Learned estimates of DFT results for known or invented materials (not first-principles results):

| crystal | symmetry | functional | remark | result |
|---|---|---|---|---|
| La5MgMn6 | Immm | ML-DFT-r2SCAN | - | free-carrier plasma frequency 2.06 eV |
| Fe(110) in contact with V-terminated V2AlC(0001) (211 MAX structure) | - | ML-r2SCAN+rVV10 | this method failed a lab check | separation work 5.27 J/m2 |